Estimated by a model fitted to DFT

Crystal & Space group & System & Method & Result \\
\hline
diamond-cubic germanium & - & N–Pd defect pair ($\mathrm{N_{Ge}}$–$\mathrm{Pd_{Ge}}$) & ML-predicted HSE06 & binding energy of the complex for $\mathrm{N_{Ge}}^{•}$ + $\mathrm{Pd_{Ge}}^{×}$ → ($\mathrm{N_{Ge}}$-$\mathrm{Pd_{Ge}}$)$^{•}$ (positive = bound) 1.13 eV \\
zinc-blende GaAs & F-43m & Sn on Ga's site next to interstitial Be & estimated HSE06 & binding energy of the complex for neutral defects (positive = bound) 0.22 eV \\
wurtzite aluminium nitride & P6$_{3}$mc, #186 & Ga–W defect pair ($\mathrm{Ga_{Al}}$–$\mathrm{W_{Al}}$) & estimated HSE06 & binding energy of the complex for E$_{F}$ at midgap (positive = bound) -0.04 eV \\
m-zirconium oxide & - & Ba–Ga defect pair ($\mathrm{Ba_{Zr}}$–$\mathrm{Ga_{O}}$) & ML-predicted HSE06 & binding energy of the complex for neutral defects (positive = bound) 4.3 eV \\
CuAu-type InGaAs$_{2}$ & - & Cu–vacancy defect pair ($\mathrm{Cu_{In}}$–$\mathrm{Va_{In}}$), an ordered alloy & estimated HSE06 & binding energy of the complex for neutral defects (positive = bound) 0.71 eV \\
h-BN & P63/mmc & C on N's site next to Hf on B's site & ML-predicted HSE06 & binding energy of the complex for neutral defects (positive = bound) 3.41 eV \\
monoclinic hafnium dioxide & P2$_{1}$/c, #14 & La–Re defect pair ($\mathrm{La_{Hf}}$–$\mathrm{Re_{Hf}}$) & estimated HSE06 & binding energy of the complex for neutral defects (positive = bound) 3.4 eV \\
zinc-blende cadmium(II) telluride & - & C–Te defect pair ($\mathrm{C_{Te}}$–$\mathrm{Te_{i}}$) & ML-predicted HSE06 & binding energy of the complex for E$_{F}$ at midgap (positive = bound) 0.83 eV \\
HfZrO$_{4}$ (hafnium zirconate) & Pc, #7 & Li–Ta defect pair ($\mathrm{Li_{Hf}}$–$\mathrm{Ta_{Zr}}$), an ordered alloy & ML-HSE06 & binding energy of the complex for $\mathrm{Li_{Hf}}$′′′ + $\mathrm{Ta_{Zr}}$′ → ($\mathrm{Li_{Hf}}$-$\mathrm{Ta_{Zr}}$)′′′′ (positive = bound) -0.18 eV \\
diamond cubic elemental silicon & - & Sc–O defect pair ($\mathrm{Sc_{Si}}$–$\mathrm{O_{i}}$) & ML-estimated HSE06 & binding energy of the complex for neutral defects (positive = bound) 0.7 eV \\
α-aluminium oxide & R$\bar{3}$c, #167 & C–Li defect pair ($\mathrm{C_{Al}}$–$\mathrm{Li_{Al}}$) & estimated HSE06 & binding energy of the complex for $\mathrm{C_{Al}}^{×}$ + $\mathrm{Li_{Al}}$′′ → ($\mathrm{C_{Al}}$-$\mathrm{Li_{Al}}$)′′ (positive = bound) 0.59 eV \\
2H-WS2 & P63/mmc & Sb on W's site next to interstitial Be & ML-predicted HSE06 & binding energy of the complex for $\mathrm{Sb_{W}}$′ + $\mathrm{Be_{i}}^{•}$ → ($\mathrm{Sb_{W}}$-$\mathrm{Be_{i}}$)$^{×}$ (positive = bound) 0.51 eV \\